Estimates from a network trained on simulations for possibly hypothetical materials (not simulated directly).

ML-rVV10 gives the (0001) surface of TaWSe₄ (#164) an E_vac − E_F of 5.16 eV.
ML-DFT-r2SCAN predicts that Sc₄TaC₉ (#229) has a shear modulus of 119 GPa.
ML-DFT-r2SCAN predicts that La₅Y₅Al₈Pd₂ (#47) has an ω_p of 2.15 eV.
ML-r2SCAN+rVV10 with HSE06 band edges predicts that a TiTe₂(0001) [P3̄m1]/HfSiO₄(100) [I4₁/amd] stack (remark: this method failed a lab check) has an n-type SBH of 3.30 eV.
ML-r2SCAN+U predicts that the (001) surface of CuAuO2 (P21/c) (from the bulk band edges) has an IP of 5.76 eV.
ML-r2SCAN+rVV10 predicts that the IrO₂(110)–1L Bi₂Se₃ interface has an energy per unit area to separate the interface into unrelaxed slabs of 1.09 J m⁻².
ML-r2SCAN+rVV10 gives C6H4O2Zn3 (Cc) a hole mass of 3.5 mₑ.
ML-PBE0 gives Sr₂Hf₇O₁₆ (#148) an ε_∞ of 3.97.
ML-HSE06 + spin-orbit coupling predicts that the In₀.₁₈₇₅Al₀.₃₁₂₅Ga₀.₅As₀.₃₇₅P₀.₆₂₅–GaAs heterointerface, pseudomorphic on GaAs(110) (remark: this method failed a lab check) has a conduction-band edge of GaAs above that of In₀.₁₈₇₅Al₀.₃₁₂₅Ga₀.₅As₀.₃₇₅P₀.₆₂₅ of -0.29 eV.
ML-DFT-r2SCAN gives CuIn5S8 (P4122) a shear modulus of 29.3 GPa.
ML-DFT-r2SCAN gives SiGe(110) covered by Pd an interfacial energy of -3.67 J m⁻².
ML-r2SCAN+rVV10 predicts that glassy W-B-O (cation ratio W:B = 69:31) (remark: a learned potential made the glass) has an E of 36.6 GPa.
ML-DFT-r2SCAN gives the (2 0 1) surface of ScCoGa (#58) a γ_surf of 1.63 J m⁻².
ML-r2SCAN0 gives BaCaO₂ (#123) a static k value of 42.5.
ML-DFT-r2SCAN predicts that La in dilute solid solution in fcc Ag has an E_sol relative to the pure solute element of 0.04 eV.
ML-DFT-r2SCAN gives HfZnGa₂ (#131) an E_form of -0.38 eV per atom.